NiCrRu displays an ML-estimated nanoindentation hardness of 2.0 gigapascals.
Room-temperature ML-estimated lattice parameter c of BiGdS (P4/nmm, no. 129): 0.880 nm
GaAs0.29Sb0.71 (room temperature) — ML-estimated ionization energy: 4.93 eV
The room-temperature ML-estimated enthalpy of formation in Nb3Mn is -0.12 eV/atom.
Similarly, the ML-estimated formation enthalpy of Cl4InK is -1.67 eV/atom.
entry: Zr0.9W0.1C | ML-estimated Young modulus | 434 GPa
LaRu3.68C0.32Sb12 shows an ML-estimated bulk modulus of around 100 GPa.
Inset: Ba0.45Sr0.55TiO3 (Pm-3m, no. 221); ML-estimated lattice constant a = 4.086 Å.